{"formula": "W in Al at 400 K", "xc": "ML-r2SCAN", "grain boundary segregation free energy [eV]": -0.37}
{"formula": "Cu(As) alloy at 400 K", "xc": "ML-r2SCAN", "grain boundary segregation free energy [eV]": -0.64}
{"formula": "Ru(Li) alloy at 750 K", "xc": "ML-r2SCAN", "grain boundary segregation free energy [eV]": -0.50}
{"formula": "Pt(Zn) alloy at 600 K", "xc": "ML-r2SCAN", "grain boundary segregation free energy [eV]": 0.01}
{"formula": "Ni(Tl) alloy at 700 K", "xc": "ML-r2SCAN", "grain boundary segregation free energy [eV]": -0.97}
{"formula": "Cu(Te) alloy at 550 K", "xc": "ML-r2SCAN", "grain boundary segregation free energy [eV]": -0.95}
{"formula": "F in hcp Co at 800 K", "xc": "ML-r2SCAN", "grain boundary segregation free energy [eV]": -1.10}
{"formula": "Ru(H) alloy at 400 K", "xc": "ML-r2SCAN", "grain boundary segregation free energy [eV]": -0.53}
{"formula": "Co(H) alloy at 600 K", "xc": "ML-r2SCAN", "grain boundary segregation free energy [eV]": -0.22}
{"formula": "Si in Co at 450 K", "xc": "ML-r2SCAN", "grain boundary segregation free energy [eV]": -0.30}
{"formula": "Ag(Mn) alloy at 600 K", "xc": "ML-r2SCAN", "grain boundary segregation free energy [eV]": -0.01}
{"formula": "Ti(Pd) alloy at 850 K", "xc": "ML-r2SCAN", "grain boundary segregation free energy [eV]": -0.32}
{"formula": "Be in Cu at 650 K", "xc": "ML-r2SCAN", "grain boundary segregation free energy [eV]": -0.40}
{"formula": "Al(Pd) alloy at 900 K", "xc": "ML-r2SCAN", "grain boundary segregation free energy [eV]": -0.36}
{"formula": "Al(La) alloy at 500 K", "xc": "ML-r2SCAN", "grain boundary segregation free energy [eV]": -1.82}
{"formula": "Pt(Hg) alloy at 850 K", "xc": "ML-r2SCAN", "grain boundary segregation free energy [eV]": -0.31}
{"formula": "Cu(Sr) alloy at 850 K", "xc": "ML-r2SCAN", "grain boundary segregation free energy [eV]": -1.93}
{"formula": "Pt(F) alloy at 800 K", "xc": "ML-r2SCAN", "grain boundary segregation free energy [eV]": -0.59}
{"formula": "Al(Re) alloy at 400 K", "xc": "ML-r2SCAN", "grain boundary segregation free energy [eV]": -0.31}
{"formula": "Ir(Mg) alloy at 800 K", "xc": "ML-r2SCAN", "grain boundary segregation free energy [eV]": -0.39}
{"formula": "Rh(Y) alloy at 500 K", "xc": "ML-r2SCAN", "grain boundary segregation free energy [eV]": -1.22}
{"formula": "Pt(Tl) alloy at 900 K", "xc": "ML-r2SCAN", "grain boundary segregation free energy [eV]": -0.41}
{"formula": "Zr in Mo at 600 K", "xc": "ML-r2SCAN", "grain boundary segregation free energy [eV]": -0.62}
{"formula": "Pt(O) alloy at 600 K", "xc": "ML-r2SCAN", "grain boundary segregation free energy [eV]": -0.52}
{"formula": "Ta(Ni) alloy at 600 K", "xc": "ML-r2SCAN", "grain boundary segregation free energy [eV]": -1.31}
{"formula": "Ta(N) alloy at 750 K", "xc": "ML-r2SCAN", "grain boundary segregation free energy [eV]": -1.25}
{"formula": "Al(I) alloy at 700 K", "xc": "ML-r2SCAN", "grain boundary segregation free energy [eV]": -1.77}
{"formula": "Ru(I) alloy at 650 K", "xc": "ML-r2SCAN", "grain boundary segregation free energy [eV]": -1.43}
{"formula": "Au in Ni at 700 K", "xc": "ML-r2SCAN", "grain boundary segregation free energy [eV]": -0.60}
{"formula": "Ca in Rh at 650 K", "xc": "ML-r2SCAN", "grain boundary segregation free energy [eV]": -1.21}
{"formula": "Br in Ta at 550 K", "xc": "ML-r2SCAN", "grain boundary segregation free energy [eV]": -1.57}
{"formula": "Au(Os) alloy at 400 K", "xc": "ML-r2SCAN", "grain boundary segregation free energy [eV]": -0.11}